triclinic Sr8V7CoO24 (P-1, #2) was studied in ML-r2SCAN+U, where its cV(298 K) equals 0.531 J g⁻¹ K⁻¹.

monoclinic Na3BeScSi2O8 (P2_1/c, #14) was studied in ML-r²SCAN, where its cV(298 K) equals 0.842 J g⁻¹ K⁻¹.